ZnSiN$_{2}$(010) (Pna2$_{1}$) on a HfSe$_{3}$(001) (P2$_{1}$/m) substrate by ML-r2SCAN+rVV10 (remark: this method failed a lab check) => work per unit area to separate the interface into two free surfaces 0.35 J m-2
Li(111) (Im$\bar{3}$m) on a RbLuS$_{2}$(0001) (R$\bar{3}$m) substrate, coincidence cell 3 by ML-r2SCAN+rVV10 (remark: this method failed a lab check) => work per unit area to separate the interface into two free surfaces 0.14 J m-2
BAs(110) (F$\bar{4}$3m) on a TaN(100) (Fm$\bar{3}$m) substrate by ML-r2SCAN+rVV10 (remark: this method failed a lab check) => work per unit area to separate the interface into two free surfaces 1.84 J m-2
PbS(111) (Fm$\bar{3}$m) on a Ba$_{2}$ZnBi$_{2}$(011) (Ibam) substrate by ML-r2SCAN+rVV10 (remark: this method failed a lab check) => work per unit area to separate the interface into two free surfaces 0.71 J m-2
F-43m AlAs(110) on Fm-3m Mg2Ge(111) by ML-r2SCAN+rVV10 (remark: this method failed a lab check) => work per unit area to separate the interface into two free surfaces 0.69 J m-2
Hf(0001) (P6$_{3}$/mmc) on a Ge$_{2}$Sb$_{2}$Te$_{5}$(0001) (P$\bar{3}$m1) substrate by ML-r2SCAN+rVV10 (remark: this method failed a lab check) => work per unit area to separate the interface into two free surfaces 2.03 J m-2
R-3m CdCl2(0001) on R-3 Ba2BiSbO6(01-12) by ML-r2SCAN+rVV10 (remark: this method failed a lab check) => work per unit area to separate the interface into two free surfaces 0.21 J m-2
RhSi(100) (P2$_{1}$3) on a Ru$_{2}$Si(001) (Pnma) substrate by ML-r2SCAN+rVV10 (remark: this method failed a lab check) => work per unit area to separate the interface into two free surfaces 3.54 J m-2
CdSe(110) (F$\bar{4}$3m) on a Zr$_{3}$GeO$_{8}$(101) (I$\bar{4}$2m) substrate by ML-r2SCAN+rVV10 (remark: this method failed a lab check) => work per unit area to separate the interface into two free surfaces 0.79 J m-2
LaYO$_{3}$(001) (Pnma) on a SiC(110) (F$\bar{4}$3m) substrate, coincidence cell 2 by ML-r2SCAN+rVV10 (remark: this method failed a lab check) => work per unit area to separate the interface into two free surfaces 2.89 J m-2
SnS(100) (Pnma) on a BaSrTi$_{2}$O$_{6}$(100) (I4mm) [perovskite (110)] substrate by ML-r2SCAN+rVV10 (remark: this method failed a lab check) => work per unit area to separate the interface into two free surfaces 0.49 J m-2
Li$_{2}$Se(110) (Fm$\bar{3}$m) on an InSe(0001) (R3m) substrate by ML-r2SCAN+rVV10 (remark: this method failed a lab check) => work per unit area to separate the interface into two free surfaces 0.23 J m-2
TaTe$_{2}$(20$\bar{1}$) (C2/m) on a BaO$_{2}$(001) (I4/mmm) substrate, coincidence cell 2 by ML-r2SCAN+rVV10 (remark: this method failed a lab check) => work per unit area to separate the interface into two free surfaces 0.34 J m-2
AlF$_{3}$(01$\bar{1}$2) (R$\bar{3}$c) on a La$_{2}$Si$_{2}$O$_{7}$(001) (P2$_{1}$/c) substrate by ML-r2SCAN+rVV10 (remark: this method failed a lab check) => work per unit area to separate the interface into two free surfaces 1.39 J m-2
La$_{2}$O$_{3}$(0001) (P$\bar{3}$m1) on an InSiTe$_{3}$(0001) (P$\bar{3}$1m) substrate by ML-r2SCAN+rVV10 (remark: this method failed a lab check) => work per unit area to separate the interface into two free surfaces 0.33 J m-2
Sr$_{2}$Ta$_{2}$O$_{7}$(010) (Cmcm) on a La$_{2}$O$_{3}$(0001) (P$\bar{3}$m1) substrate by ML-r2SCAN+rVV10 (remark: this method failed a lab check) => work per unit area to separate the interface into two free surfaces 0.95 J m-2
Pm-3m SrMnO3(100) on P4/mbm Hf3Ge2(100) by ML-r2SCAN+rVV10 (remark: this method failed a lab check) => work per unit area to separate the interface into two free surfaces 5.07 J m-2
NaBr(100) (Fm$\bar{3}$m) on a MgF$_{2}$(101) (P4$_{2}$/mnm) substrate by ML-r2SCAN+rVV10 (remark: this method failed a lab check) => work per unit area to separate the interface into two free surfaces 0.35 J m-2
CoGa$_{3}$(100) (P4$_{2}$/mnm) on an InSbS$_{3}$(001) (Pnma) substrate by ML-r2SCAN+rVV10 (remark: this method failed a lab check) => work per unit area to separate the interface into two free surfaces 0.90 J m-2
ZnS(10$\bar{1}$0) (P6$_{3}$mc) [4H polytype] on an AlAs(110) (F$\bar{4}$3m) substrate by ML-r2SCAN+rVV10 (remark: this method failed a lab check) => work per unit area to separate the interface into two free surfaces 0.69 J m-2
GaS(0001) (P6$_{3}$/mmc) on a CuGaSe$_{2}$(101) (I$\bar{4}$2d) substrate by ML-r2SCAN+rVV10 (remark: this method failed a lab check) => work per unit area to separate the interface into two free surfaces 0.18 J m-2
HfB$_{2}$(0001) (P6/mmm) on a NbGa$_{3}$(001) (I4/mmm) substrate, coincidence cell 2 by ML-r2SCAN+rVV10 (remark: this method failed a lab check) => work per unit area to separate the interface into two free surfaces 4.58 J m-2
NbRu(101) (P4/mmm) on an YIr$_{2}$(110) (Fd$\bar{3}$m) substrate by ML-r2SCAN+rVV10 (remark: this method failed a lab check) => work per unit area to separate the interface into two free surfaces 4.66 J m-2
Bi(0001) (R$\bar{3}$m) on a CdS(100) (F$\bar{4}$3m) substrate, coincidence cell 2 by ML-r2SCAN+rVV10 (remark: this method failed a lab check) => work per unit area to separate the interface into two free surfaces 0.45 J m-2